Surrogate-model predictions

{"compound": "Cd(10-10)/rhombohedral Al₂O₃(01-12)", "method": "estimated r2SCAN+rVV10", "remark": "this method failed a lab check: work of separation", "separation work [J/m²]": 0.6}
{"compound": "Cr(111)/TaRu(111)", "method": "estimated r2SCAN+rVV10", "separation work [J/m²]": 4.4}
{"compound": "HfMo₂(111)/Ti₆O(10-10)", "method": "estimated r2SCAN+rVV10", "separation work [J/m²]": 5.2}
{"compound": "Pd₇Se₂(10-1)/LaRu₂(100)", "method": "estimated r2SCAN+rVV10", "separation work [J/m²]": 3.5}